Estimates, from a fitted model

Columns: ML-estimated electrical resistivity [μΩ-cm]; ML-estimated volume per atom [Å³]; ML-estimated Debye temperature θ_D [K]
Hf4Rh2O = 276 16.6 180
BiLaSbO = 145 26 190
Y0.3Ce0.7Co2P2 = 130 14.5 470
Ti0.02Zr0.98B2 = 8.9 10.2 930
NbW4 = 6.4 16.2 360
KBa = 40.8 69 94
EuCo0.4Ni1.6As2 = 77 16.9 230
Ti2InB2Rh5 = 62 13.2 390